# ML estimates for possibly hypothetical materials (not calculations)

Task: estimate the ML-r2SCAN+rVV10 result for monolayer Bi2Te3 on Pt(110).
Answer: work per unit area to rigidly separate the interface 2.72 J/m^2

Task: estimate the ML-r2SCAN+rVV10 result for 1L-GaSe contacted by Fe (110).
Answer: work per unit area to rigidly separate the interface 1.07 J/m^2

Task: estimate the ML-r2SCAN+rVV10 result for 1L-Sb2Te3 contacted by Zn (0001).
Answer: work per unit area to rigidly separate the interface 0.49 J/m^2

Q: What does ML-r2SCAN+rVV10 give for monolayer ZrSe3 on AuAl2(111)?
A: The work per unit area to rigidly separate the interface is 1.47 J/m^2.

Task: estimate the ML-r2SCAN+rVV10 result for 1L-α-In2Se3 (octahedral In down) contacted by ZrTe2.
Answer: work per unit area to rigidly separate the interface 0.28 J/m^2

Task: estimate the ML-r2SCAN+rVV10 result for monolayer TiS3 on Ga(010).
Answer: work per unit area to rigidly separate the interface 1.04 J/m^2

Q: What does ML-r2SCAN+rVV10 give for 1L-MoSe2 contacted by TiSe2?
A: The work per unit area to rigidly separate the interface is 0.28 J/m^2.

Q: What does ML-r2SCAN+rVV10 give for monolayer WSSe (Se side down) on Tl(10-10)?
A: The work per unit area to rigidly separate the interface is 0.37 J/m^2.

Q: What does ML-r2SCAN+rVV10 give for 1L-PdSe2 contacted by Sb (0001)?
A: The work per unit area to rigidly separate the interface is 0.32 J/m^2.

Task: estimate the ML-r2SCAN+rVV10 result for monolayer Bi2Te3 on Pt(111).
Answer: work per unit area to rigidly separate the interface 1.65 J/m^2

Task: estimate the ML-r2SCAN+rVV10 result for 1L-PbI2 contacted by Os (0001).
Answer: work per unit area to rigidly separate the interface 0.61 J/m^2

Task: estimate the ML-r2SCAN+rVV10 result for 1L-MoTe2 contacted by NbC (100).
Answer: work per unit area to rigidly separate the interface 0.74 J/m^2